formula, symmetry, system, theory, remark, result
Ti6AsV7S26, P-3, (10-11) surface, ML-r2SCAN, -, γ_surf 0.33 J m⁻²
Ba5Pt2Ge, I4/mcm, -, ML-r2SCAN, -, modulus of elasticity in shear 11.4 GPa
interface between Co (0001) and Sr-terminated SrHfO3 (010) (orthorhombic perovskite structure), -, -, ML-r2SCAN+rVV10, this method failed a lab check, interfacial cleavage energy 1.20 J m⁻²
Ca3Mg4MnCuRh6, Cm, -, ML-r2SCAN, -, K0 89 GPa
Ba4YMo3O12, C2221, -, ML-r2SCAN+U and HSE06, -, static εr 28.1
ordered Mg0.2Cd0.8Te, R3m, substitutional antimony on the tellurium site (Sb_{Te}), ML-r2SCAN+rVV10 with HSE06 band edges, further charges may be stable, (1-/0) CTL above the VBM 0.48 eV
CdGaF5·7H2O, P-1, -, ML-HSE06, -, estimated energy band gap 6.57 eV
Ag5SnGePd5, P-62m, -, ML-r2SCAN, -, enthalpy of formation -0.22 eV per atom
Li12Nb3In3O20, P21, temperature: 300, ML-r2SCAN, -, "Tr(κL)/3 of the isotopically pure material at 300 K (BTE, r2SCAN functional) 2.25 W/(m K)"
BaInSnH, P3m1, interstitial indium (In_{i}), ML-HSE06, further charges may be stable, (0/1+) CTL above the VBM 0.75 eV
"YxBi1−xScO3 (x = 0.5)/KNbO3, strained to LSAT (001)", -, -, an ML model of a dielectric-dependent hybrid + SOC, this method failed a lab check, VBM of Y0.5Bi0.5ScO3 relative to KNbO3 1.13 eV
"CdSe/HgxMg1−xTe (x = 0.6875), strained to CdS0.1875Te0.8125 (001)", -, -, ML-HSE06 + SOC, this method failed a lab check, CBM of Hg0.6875Mg0.3125Te relative to CdSe 0.07 eV
delafossite PtCoO2 (0001) grown on hexagonal MnTe (10-12), -, -, ML-r2SCAN+rVV10, this method failed a lab check, work of separation (WoS) 3.41 J m⁻²
Cu2HgBeO5, C2/m, -, ML-r2SCAN+U, -, estimated energy band gap 0.43 eV
ordered NaTa0.125Nb0.875O3, P-1, "sodium diffusion via vacancies, ion charge: 1, path: the easiest", ML-r2SCAN on a learned potential's paths, -, migration barrier Em 1.13 eV
germanium, Fd-3m, "Ge_{i} diffusion, path: the easiest", ML-r2SCAN on a learned potential's paths, -, migration barrier Em 0.27 eV
Ti5Zn2Sn, I4/mmm, -, "ML-r2SCAN, from the Fermi surface", -, mean plasma energy ħω_p 2.69 eV
amorphous K51Al49 oxide, -, -, ML-r2SCAN+rVV10, a learned potential made the glass, mass density (ρ) 2.63 g/cm3
BaTi2Se5, Pmm2, -, ML-r2SCAN, -, plasma frequency ωp 1.00 eV
ZnGa2SiAs4, I-42m, "Mg on Ga's site, in the growth that favours it most", ML-r2SCAN with HSE06 band edges, further charges may be stable, formation energy ΔEf with the Fermi level at the center of the bandgap 0.18 eV
tetragonal LaOBr (001) grown on orthorhombic PtO2 (010), -, -, ML-r2SCAN+rVV10, this method failed a lab check, work of separation (WoS) 0.50 J m⁻²
La2BiH3, C2/m, -, ML-HSEsol, -, enthalpy of formation -0.87 eV per atom
amorphous Ta50N50 oxynitride with 9% N, -, -, ML-r2SCAN+rVV10, a learned potential made the glass, mass density (ρ) 6.03 g/cm3
Sn3(PO4)F3, R3, -, ML-r2SCAN, -, static εr 14.8
Al0.25Ga0.75Sb/In0.6875Al0.3125As0.25Sb0.75 on GaSb(001), -, -, ML-HSE06 + SOC, this method failed a lab check, CBM of In0.6875Al0.3125As0.25Sb0.75 relative to Al0.25Ga0.75Sb -0.30 eV
LiTlBiCl5, C2/c, -, ML-r2SCAN+rVV10, -, hole mass 1.80 m_0
Ag2HgIrF8, P2/m, -, ML-HSE06, -, estimated energy band gap 1.40 eV
"Al0.125Ga0.875As0.375Sb0.625/GaAs1−xSbx (x = 0.625), strained to AlAs0.4375Sb0.5625 (001)", -, -, ML-HSE06 + SOC, this method failed a lab check, CBM of GaAs0.375Sb0.625 relative to Al0.125Ga0.875As0.375Sb0.625 -0.11 eV
SrNiPtGa2, I-4m2, -, ML-r2SCAN, -, modulus of elasticity in shear 26.7 GPa
"Zn0.5625Mg0.4375S0.125Se0.875/Al0.1875Ga0.8125As0.375P0.625, strained to InAs (001)", -, -, ML-HSE06 + SOC, this method failed a lab check, CBM of Al0.1875Ga0.8125As0.375P0.625 relative to Zn0.5625Mg0.4375S0.125Se0.875 -0.36 eV
amorphous Si68B17Ge15 oxide, -, -, ML-r2SCAN, a learned potential made the glass, static relative permittivity εr 3.95
ordered RbSr0.5Ca0.5SeI, P-1, temperature: 300 K, ML-r2SCAN+rVV10, -, lattice thermal conductivity without isotope scattering 0.84 W/(m K)